1. rhombohedral CaGe<sub>3</sub>Br<sub>8</sub> (No. 166): ML-r2SCAN r2SCAN gap without SOC 2.70 eV
2. tetragonal Rb<sub>3</sub>MgBr<sub>5</sub> (No. 140): ML-r2SCAN r2SCAN gap without SOC 4.45 eV
3. orthorhombic RbSCN (No. 62): ML-r2SCAN r2SCAN gap without SOC 4.77 eV
4. orthorhombic Pa<sub>9</sub>Sb<sub>3</sub>P<sub>4</sub>O<sub>40</sub> (No. 55): ML-r2SCAN r2SCAN gap without SOC 2.92 eV
5. monoclinic Li<sub>2</sub>MgSiO<sub>4</sub> (No. 7): ML-r2SCAN r2SCAN gap without SOC 5.85 eV
6. orthorhombic Fr<sub>2</sub>MoO<sub>2</sub>F<sub>4</sub> (No. 40): ML-r2SCAN r2SCAN gap without SOC 3.96 eV
7. triclinic Ac<sub>3</sub>PrSi<sub>2</sub>Br<sub>4</sub> (No. 1): ML-r2SCAN (remark: 4f levels left out) r2SCAN gap without SOC 0.42 eV
8. monoclinic C<sub>4</sub>H<sub>6</sub>N<sub>6</sub>S<sub>3</sub> (No. 15): ML-r2SCAN r2SCAN gap without SOC 2.97 eV
9. CaGeTe2 (P4/mmm): ML-r2SCAN r2SCAN gap without SOC 0.73 eV
10. trigonal RbYMgCl<sub>6</sub> (No. 163): ML-r2SCAN r2SCAN gap without SOC 5.86 eV
11. Ba2In2(B2O5)(BO3)2 (Pm): ML-r2SCAN r2SCAN gap without SOC 3.84 eV
12. Na6Y4In2Bi2O15 (P-1): ML-r2SCAN r2SCAN gap without SOC 2.94 eV